ML-hybrid DFT (HSE06) gives an Y-on-Ca substitution (Y(Ca)) in AgCaS3Sc (P21/m, No. 11) (remark: further charges may be stable) a (+/0) level relative to the valence band maximum of 1.51 eV.

ML-DD-RSH-CAM gives a vacant O site (Va(O)) in CeO12V4 (I41/acd, No. 142) (remark: further charges may be stable) a (+/0) level relative to the valence band maximum of 4.22 eV.